Output of a DFT surrogate (not first-principles results).

Nb3InTe3 [P21/m] by ML-r2SCAN+rVV10 → ε2 at 1.5 eV excluding the intraband (Drude) term 14
Ti2NiLiCu2In2 [P-4m2] by ML-DFT-r2SCAN → hyperbolic window width 0.00 eV
InBa2TlO5 [Ima2] by ML-r2SCAN shifted to the HSE06 gap → optical anisotropy Δn in the long-wavelength limit 0.08
Ge3TiO8 [P-1], N interstitial defect by ML-r2SCAN, against HSE06's band edges → trap depth of the deepest defect level, relative to the nearest band edge 1.7 eV
NaCs2SeI5 [R-3m] by ML-r2SCAN+rVV10 → hole mass parallel to the c-axis 3 m0
Zr6PtBi [Pm-3] by ML-DFT-r2SCAN → Im(ε) at 633 nm 26
Zr4CoSi7Mo6 [P21/c] by ML-DFT-r2SCAN → small-sphere absorption in water over the 400–700 nm range 13 μm²/μm³
Zn2RbSe2NO9 [P-3] by ML-r2SCAN shifted to the HSE06 gap → optical anisotropy Δn in the long-wavelength limit 0.03